A fitted model's guesses for possibly hypothetical materials

When a (110)-oriented monoclinic Sb3O4Br surface in P2/c (from the bulk band edges) is calculated with ML-r²SCAN, the ionisation energy is 6.09 eV. We ran ML-r²SCAN on the (101) surface of Zr2TiZnWO10 in Pbcn (from the bulk band edges) and found that its ionisation energy is 7.39 eV. When a (110)-oriented cubic CsSiAsTe surface in P-43m (from the bulk band edges) is calculated with ML-HSE, the ionisation energy is 3.61 eV. We ran ML-r²SCAN on the (11-1) surface of MgSO3·5H2O in Cm (from the bulk band edges) and found that its ionisation energy is 6.52 eV.